| crystal | functional | remark | electron barrier [eV] |
|---|---|---|---|
| amorphous Mg<sub>0.6</sub>Sc<sub>0.4</sub>O<sub>1.2</sub>–MoSe<sub>2</sub> monolayer interface | ML-r2SCAN with hybrid band edges | a learned potential made the glass; this method failed a lab check | 2.78 |
| amorphous Hf0.8Ti0.2O1.22As0.52 on 4H-SiC | ML-r2SCAN with hybrid band edges | a learned potential made the glass; this method failed a lab check | -0.04 |
| amorphous Ho<sub>0.8</sub>Ti<sub>0.2</sub>O<sub>0.36</sub>N<sub>0.83</sub>–4H-SiC interface | ML-r2SCAN with hybrid band edges | a learned potential made the glass; this method failed a lab check; 4f levels left out | -0.58 |
| amorphous Al<sub>0.6</sub>Ge<sub>0.4</sub>O<sub>1.7</sub>–GaAs interface | ML-r2SCAN with hybrid band edges | a learned potential made the glass; this method failed a lab check | 1.41 |
| amorphous Al<sub>0.6</sub>Ta<sub>0.4</sub>Te<sub>1.9</sub>–MoSe<sub>2</sub> monolayer interface | ML-r2SCAN with hybrid band edges | a learned potential made the glass; this method failed a lab check | 1.03 |
| amorphous Ti0.5Zr0.5O1.45N0.36 on Si | ML-r2SCAN with hybrid band edges | a learned potential made the glass; this method failed a lab check | 0.15 |
| amorphous Hf<sub>0.7</sub>La<sub>0.3</sub>O<sub>1.59</sub>N<sub>0.18</sub>–Si interface | ML-r2SCAN with hybrid band edges | a learned potential made the glass; this method failed a lab check | 1.54 |
| amorphous Si<sub>0.6</sub>Al<sub>0.4</sub>O<sub>1.54</sub>N<sub>0.17</sub>–3C-SiC interface | ML-r2SCAN with hybrid band edges | a learned potential made the glass; this method failed a lab check | 3.16 |
| amorphous Ti<sub>0.9</sub>La<sub>0.1</sub>O<sub>1.95</sub>–Ga<sub>2</sub>AsP interface | ML-r2SCAN with hybrid band edges | a learned potential made the glass; this method failed a lab check | 0.27 |
| amorphous Ti<sub>0.3</sub>Zr<sub>0.7</sub>O<sub>2</sub>–Si interface | ML-r2SCAN with hybrid band edges | a learned potential made the glass; this method failed a lab check | 0.65 |
| amorphous Sm0.8Ti0.2O1.6 on InGaAs2 | ML-r2SCAN with hybrid band edges | a learned potential made the glass; this method failed a lab check; 4f levels left out | 2.58 |
| amorphous Si<sub>0.5</sub>Nb<sub>0.5</sub>O<sub>1.93</sub>N<sub>0.21</sub>–4H-SiC interface | ML-r2SCAN with hybrid band edges | a learned potential made the glass; this method failed a lab check | 0.31 |
| amorphous Sr<sub>0.8</sub>Hf<sub>0.2</sub>O<sub>1.2</sub>–InGaAs<sub>2</sub> interface | ML-r2SCAN with hybrid band edges | a learned potential made the glass; this method failed a lab check | 2.24 |
| amorphous Ge<sub>0.6</sub>Mg<sub>0.4</sub>O<sub>1.6</sub>–Si interface | ML-r2SCAN with hybrid band edges | a learned potential made the glass; this method failed a lab check | 0.63 |
| amorphous Si0.8Zr0.2O1.45N0.36 on GaN | ML-r2SCAN with hybrid band edges | a learned potential made the glass; this method failed a lab check | 2.85 |
| amorphous Zr<sub>0.8</sub>Y<sub>0.2</sub>O<sub>1.9</sub>–InGaAs<sub>2</sub> interface | ML-r2SCAN with hybrid band edges | a learned potential made the glass; this method failed a lab check | 2.42 |